{"compound": "PbFeIO6", "space_group": "P312", "system": "interstitial H", "method": "ML-DD-RSH-CAM", "remark": "further charges may be stable", "(0/-1) CTL above the VBM [eV]": 3.0}
{"compound": "melt-quenched amorphous Se-Te-As (16 at.% Te and 6 at.% As, balance Se)", "method": "ML-r2SCAN+D3", "remark": "a learned potential made the glass", "formation energy per atom [eV atom⁻¹]": 0.1}
{"compound": "Cu3K5Mo2O10W", "space_group": "Cc", "method": "ML-r2SCAN+U", "electron effective mass m* [m_0]": 2.7}
{"compound": "AsSeTe", "space_group": "Pmm2", "method": "ML-DFT-r2SCAN", "ΔEf [eV atom⁻¹]": 0.0}
{"compound": "magnesium nickel oxide (MgNi4O5)", "space_group": "I-4", "method": "ML-r2SCAN+U", "estimated bandgap energy [eV]": 2.4}
{"compound": "Sc3NbO", "space_group": "Pm-3m", "method": "ML-DFT-PBEsol", "intrinsic resistivity at 300 K [μΩ·cm]": 76}
{"compound": "nickel cadmium zinc boride (Ni6CdZnB4)", "space_group": "Cm", "system": "(203)-oriented surface", "method": "an ML model of the study of adsorption in HSE06 (starting from r2SCAN's structures)", "Ead of N using HSE06 [eV]": -0.3}
{"compound": "CaLaCu5Pd5", "space_group": "Pmmm", "system": "(001) surface", "method": "ML-DFT-r2SCAN", "H2O adsorption energy using the regularized-restored SCAN (r²SCAN) functional [eV]": -0.8}
{"compound": "lithium magnesium zinc arsenide (Li3Mg2ZnAs3)", "space_group": "Imm2", "method": "ML-r2SCANh", "static dielectric constant κ": 15}
{"compound": "1L-PtTe2 in contact with vanadium diselenide", "method": "ML-r2SCAN+rVV10", "unrelaxed W_sep [J/m2]": 0.3}
{"compound": "1L-antimonene in contact with lead(111)", "method": "ML-r2SCAN+rVV10 with HSE06 band edges", "remark": "this method failed a lab check", "n-SBH [eV]": 0.6}
{"compound": "ordered Ga0.25In0.75N", "space_group": "P-43m", "system": "substitutional bismuth on the gallium site", "method": "ML-r2SCAN with HSE06 band edges", "remark": "further charges may be stable", "(0/-1) CTL above the VBM [eV]": 1.6}
{"compound": "BaF22Nb2Xe5", "space_group": "Fmmm", "method": "ML-DFT-r2SCAN", "electronic part of the relative permittivity (εel)": 2.4}
{"compound": "melt-quenched amorphous Se-Ge-Si (34 at.% Ge and 10 at.% Si, balance Se)", "method": "an ML model of a learned potential", "mass density (ρ) [g/cm^3]": 4.2}
{"compound": "LiCu7Mo3O16(ClO4)", "space_group": "Pm", "method": "ML-PBEsol+U", "remark": "without LO-TO splitting", "top zone-centre optical mode [cm⁻¹]": 1009}
{"compound": "cerium tungsten oxide (Ce2W3O12)", "space_group": "C2/c", "method": "ML-DFT-r2SCAN", "electron effective mass m* [m_0]": 4}
{"compound": "InAs1−xPx (x = 0.8125)/In0.625Al0.3125Ga0.0625As heterojunction on In0.875Al0.125P(001)", "method": "ML-HSE06+SOC", "remark": "this method failed a lab check", "band offset CBM(In0.625Al0.3125Ga0.0625As) − CBM(InAs0.1875P0.8125) [eV]": 0.1}
{"compound": "chromium tin oxide (Cr2SnO4)", "space_group": "P4_122", "system": "oxygen-site vacancy", "method": "ML-DD-RSH-CAM", "remark": "further charges may be stable", "(+1/0) CTL above the VBM [eV]": 1.2}
{"compound": "Cs2VBr5", "space_group": "C2/c", "method": "ML-r2SCAN+U+rVV10", "hole effective mass mh* [m_0]": 12}
{"compound": "Mo3W2O15", "space_group": "P2/c", "system": "at 300 K", "method": "ML-DFT-r2SCAN", "isotopically pure lattice thermal conductivity [W/m-K]": 4}
{"compound": "Mg4Zn2Cd3Te9", "space_group": "R3c", "method": "ML-DFT-r2SCAN", "estimated bandgap energy [eV]": 1.9}
{"compound": "N7P3Sb2", "space_group": "C2/c", "method": "ML-DFT-r2SCAN", "clamped-ion permittivity ε∞ computed with the r2SCAN functional": 5.8}
{"compound": "melt-quenched amorphous silicon scandium oxide (Si0.63Sc0.37O1.815)", "method": "an ML model of a learned potential", "mass density (ρ) [g/cm^3]": 2.7}
{"compound": "W", "space_group": "Im-3m", "system": "dilute Si solute", "method": "ML-DFT-r2SCAN", "solution energy referenced to the solute's elemental chemical potential [eV]": 0.5}